Formula, Functional, Remark, Electron barrier height [eV]
Y(10-10)–1L-GeS interface, ML-r2SCAN+rVV10 with HSE06 band edges, this method failed a lab check, 1.13
monolayer MoSi2N4 on Cu(110), ML-r2SCAN+rVV10 with HSE06 band edges, this method failed a lab check, 0.00
monolayer α-In2Se3 (tetrahedral In down) on Sc(0001), ML-r2SCAN+rVV10 with HSE06 band edges, this method failed a lab check, 0.42
Sb(01-12)–1L-PdS2 interface, ML-r2SCAN+rVV10 with HSE06 band edges, this method failed a lab check, 0.48
Au(110)–1L-SnSe interface, ML-r2SCAN+rVV10 with HSE06 band edges, this method failed a lab check, 0.79
monolayer HfS2 on As(0001), ML-r2SCAN+rVV10 with HSE06 band edges, this method failed a lab check, 0.24
Ir(111)–1L-PbI2 interface, ML-r2SCAN+rVV10 with HSE06 band edges, this method failed a lab check, 0.38
Au(111)–1L-PtS2 interface, ML-r2SCAN+rVV10 with HSE06 band edges, this method failed a lab check, 0.85
As(01-12)–1L-Bi2Te3 interface, ML-r2SCAN+rVV10 with HSE06 band edges, this method failed a lab check, -0.53
monolayer ZrNCl on RhTe2, ML-r2SCAN+rVV10 with HSE06 band edges, this method failed a lab check, 0.50
monolayer α-In2Se3 (tetrahedral In down) on IrTe2, ML-r2SCAN+rVV10 with HSE06 band edges, this method failed a lab check, 0.96
ZrSiSe–1L-Bi2Se3 interface, ML-r2SCAN+rVV10 with HSE06 band edges, this method failed a lab check, -0.42
V(110)–1L-MoSSe (Se side down) interface, ML-r2SCAN+rVV10 with HSE06 band edges, this method failed a lab check, 0.97
AuIn2(111)–1L-SnO interface, ML-r2SCAN+rVV10 with HSE06 band edges, this method failed a lab check, 1.69
monolayer Bi2Te3 on Ta2Se, ML-r2SCAN+rVV10 with HSE06 band edges, this method failed a lab check, -0.73
Ru(10-11)–1L-MoS2 interface, ML-r2SCAN+rVV10 with HSE06 band edges, this method failed a lab check, 0.84
Ti(0001)–1L-PdS2 interface, ML-r2SCAN+rVV10 with HSE06 band edges, this method failed a lab check, 1.38
Re(0001)–1L-phosphorene interface, ML-r2SCAN+rVV10 with HSE06 band edges, this method failed a lab check, 0.54
PdBi2–1L-SnSe interface, ML-r2SCAN+rVV10 with HSE06 band edges, this method failed a lab check, 0.60
NbN(100)–1L-GaTe interface, ML-r2SCAN+rVV10 with HSE06 band edges, this method failed a lab check, 0.28
PtTe–1L-TiS3 interface, ML-r2SCAN+rVV10 with HSE06 band edges, this method failed a lab check, 0.36
As(0001)–1L-BiOBr interface, ML-r2SCAN+rVV10 with HSE06 band edges, this method failed a lab check, -0.14
MoSi2(110)–1L-PdSe2 interface, ML-r2SCAN+rVV10 with HSE06 band edges, this method failed a lab check, 0.82
monolayer HfSe2 on Mg(10-10), ML-r2SCAN+rVV10 with HSE06 band edges, this method failed a lab check, 0.16
monolayer Sb2Te3 on Hf(10-10), ML-r2SCAN+rVV10 with HSE06 band edges, this method failed a lab check, -0.01
Ir(110)–1L-WS2 interface, ML-r2SCAN+rVV10 with HSE06 band edges, this method failed a lab check, 0.94
monolayer TiS3 on NiSi2(111), ML-r2SCAN+rVV10 with HSE06 band edges, this method failed a lab check, 0.21
Rh(111)–1L-GeSe interface, ML-r2SCAN+rVV10 with HSE06 band edges, this method failed a lab check, 0.79
ZrSiSe–1L-SnO interface, ML-r2SCAN+rVV10 with HSE06 band edges, this method failed a lab check, 2.33
monolayer ZrS3 on Au(100), ML-r2SCAN+rVV10 with HSE06 band edges, this method failed a lab check, 0.17
monolayer GaSe on TiN(110), ML-r2SCAN+rVV10 with HSE06 band edges, this method failed a lab check, 0.90
Ta(110)–1L-Bi2Se3 interface, ML-r2SCAN+rVV10 with HSE06 band edges, this method failed a lab check, -0.37